Estimates for ideal, clean interfaces

Q: What does ML-r²SCAN+rVV10 give for L12 ScRh3(110) on a cubic Na2S(110) substrate (remark: this method failed a lab check: work of separation)?
A: The work of separation is 1.26 J m-2.